{"formula": "NaScTe2", "sg": "I4/mcm, tetragonal", "xc": "ML-DD-r²SCANH with spin-orbit coupling", "DD-r²SCANH direct–fundamental gap difference Eg,dir − Eg [eV]": 0.109}
{"formula": "BaCa3Zr2Ti2O12", "sg": "R3m", "xc": "ML-DD-r²SCANH with spin-orbit coupling", "DD-r²SCANH direct–fundamental gap difference Eg,dir − Eg [eV]": 0.005}
{"formula": "GaSiSe", "sg": "P1, triclinic", "xc": "ML-DD-r²SCANH with spin-orbit coupling", "DD-r²SCANH direct–fundamental gap difference Eg,dir − Eg [eV]": 0.116}
{"formula": "BeSnAs2", "sg": "I-42d, tetragonal", "xc": "ML-DD-r²SCANH with spin-orbit coupling", "DD-r²SCANH direct–fundamental gap difference Eg,dir − Eg [eV]": 0.225}
{"formula": "ZnIn2ZrN4", "sg": "Pc, monoclinic", "xc": "ML-DD-r²SCANH with spin-orbit coupling", "DD-r²SCANH direct–fundamental gap difference Eg,dir − Eg [eV]": 0.014}
{"formula": "NaCuAl2Te4", "sg": "I-42m", "xc": "ML-DD-r²SCANH with spin-orbit coupling", "DD-r²SCANH direct–fundamental gap difference Eg,dir − Eg [eV]": 0.004}
{"formula": "Ca2CdSi2O7", "sg": "P-421m, tetragonal", "xc": "ML-DD-r²SCANH with spin-orbit coupling", "DD-r²SCANH direct–fundamental gap difference Eg,dir − Eg [eV]": 0.311}
{"formula": "Sb4S6", "sg": "P21/m, monoclinic", "xc": "ML-DD-r²SCANH", "DD-r²SCANH direct–fundamental gap difference Eg,dir − Eg [eV]": 0.067}
{"formula": "La4Sc5In5O21", "sg": "Cm, monoclinic", "xc": "ML-DD-r²SCANH with spin-orbit coupling", "DD-r²SCANH direct–fundamental gap difference Eg,dir − Eg [eV]": 0.013}
{"formula": "AcTlS3", "sg": "Pnma, orthorhombic", "xc": "ML-DD-r²SCANH with spin-orbit coupling", "DD-r²SCANH direct–fundamental gap difference Eg,dir − Eg [eV]": 0.039}
{"formula": "SrNb2O6", "sg": "C2/m", "xc": "ML-DD-r²SCANH with spin-orbit coupling", "DD-r²SCANH direct–fundamental gap difference Eg,dir − Eg [eV]": 0.226}
{"formula": "Si7SnB3N13", "sg": "P-1, triclinic", "xc": "ML-DD-r²SCANH with spin-orbit coupling", "DD-r²SCANH direct–fundamental gap difference Eg,dir − Eg [eV]": 0.186}
{"formula": "LaY3Pb6O18", "sg": "R-3m", "xc": "ML-DD-r²SCANH with spin-orbit coupling", "DD-r²SCANH direct–fundamental gap difference Eg,dir − Eg [eV]": 0.012}
{"formula": "K3ZnB5O10", "sg": "P21/c, monoclinic", "xc": "ML-DD-r²SCANH with spin-orbit coupling", "DD-r²SCANH direct–fundamental gap difference Eg,dir − Eg [eV]": 0.015}
{"formula": "La2PdO5", "sg": "Cmcm, orthorhombic", "xc": "ML-DD-r²SCANH with spin-orbit coupling", "DD-r²SCANH direct–fundamental gap difference Eg,dir − Eg [eV]": 0.091}
{"formula": "AgTeI", "sg": "Pnma, orthorhombic", "xc": "ML-DD-r²SCANH with spin-orbit coupling", "DD-r²SCANH direct–fundamental gap difference Eg,dir − Eg [eV]": 0.048}